At the ML-r²SCAN level, the (11-1) ordered BTe0.0625Se0.9375 surface [Cm] shows a surface energy of 0.45 J/m². At the ML-r²SCAN level, Ba4Au3Sn [Pmm2] shows an estimated band gap of 0.00 eV. According to ML-r²SCAN, CuZn2P3 [P4/mmm] has a resistivity at 300 K of 20.5 μΩ cm. According to ML-r2SCAN+rVV10 with HSE06 band edges, TiN(001) on a sinoite-type Si2N2O(010) substrate has an electron barrier of 3.71 eV. At the ML-GGA-PBEsol level, Ni2YLiGe2 [P-3m1] shows a shear modulus of 53 GPa. At the ML-HSE level, Sn5HfSr4O16 [Cm] shows an estimated band gap of 3.94 eV. At the ML-r2SCAN+rVV10 level, HgCu2GeTe3S [Cm] (remark: without LO-TO splitting) shows a top optical phonon of 324 cm⁻¹. According to ML-HSE, the (101) ZnSrAsF surface [P4/nmm] (from the bulk band edges) has an ionization potential of 3.83 eV. According to ML-r²SCAN, Cu3VMgSm [P-62m] has a bulk modulus of 86 GPa. At the ML-r²SCAN level, Sc8Cu2SiNi4Sn [R-3m] shows a bulk modulus of 103 GPa. According to ML-r2SCAN+rVV10 with HSE06 band edges, ScAlN2(010) (Pmc21) [wurtzite (10-10)] with a BaPd(010) (Cmcm) overlayer (remark: this method failed a lab check) has an electron barrier of 2.00 eV. At the ML-r2SCAN+rVV10 with HSE06 band edges level, Rh(001) on LaOBr(001) (matlockite structure) shows an electron barrier of 1.69 eV. According to ML-r2SCAN+rVV10, amorphous hafnium silicon zirconium oxynitride (Hf0.7Si0.19Zr0.11O1.24N0.507) (remark: a learned potential made the glass) has a formation energy of -2.95 eV/atom. At the ML-r2SCAN with HSE06 band edges level, a missing O atom (v_O) in PtCa2GeO6 [P21/c] (remark: further charges may be stable) shows a transition level above valence band (+1/0) of 1.11 eV. At the ML-r2SCAN+rVV10 level, Co5Rh4H [P63/mmc] shows a shear modulus of 101 GPa. At the ML-r²SCAN level, Hf3Mo on Al2O3 (remark: a learned potential made the glass; this method failed a lab check) shows an effective work function of 3.65 eV. At the ML-r²SCAN level, Rh7Gd4Sb6 [Im-3m] shows an estimated band gap of 0.00 eV. According to ML-r²SCAN, Y2Sr3P4 [Pnma] has an electronic permittivity of 7.97. At the ML-r²SCAN level, NiSbAs2 [Pmn21] shows a plasma energy in r2SCAN of 3.98 eV. According to ML-r²SCAN, BaBAs2 [C2/m] has a bulk modulus of 36.3 GPa. At the ML-HSE level, C15H10KNO4 [P21] shows an estimated band gap of 3.44 eV. According to ML-HSE, Y15VO16(O2)8 [C2/m] has an estimated band gap of 3.80 eV. At the ML-r²SCAN level, amorphous boron silicon oxynitride (B0.55Si0.45O1.011N0.476) (remark: a learned potential made the glass) shows a static dielectric constant of 4.36. According to ML-r2SCAN+rVV10, monolayer MoSi2N4 on Ru(0001) has a unrelaxed work of separation of 0.50 J/m².